Estimates for ideal, clean interfaces

Crystal & Functional & Interface separation energy [J/m²] \\
\hline
Tb (10$\bar{1}$0) with a ScAl$_{3}$ (100) overlayer & surrogate r²SCAN+rVV10 & 2.6 \\
I41md TaAs(101) on Ibam Ti6Ge5(011) & surrogate r²SCAN+rVV10 & 2.96 \\
Ti$_{5}$Se$_{4}$ (110) with a NiS (11$\bar{2}$0) overlayer & surrogate r²SCAN+rVV10 & 1.11 \\
ZnWO$_{4}$ (010) with a Li$_{2}$ZrF$_{6}$ (10$\bar{1}$0) overlayer & surrogate r²SCAN+rVV10 & 0.84 \\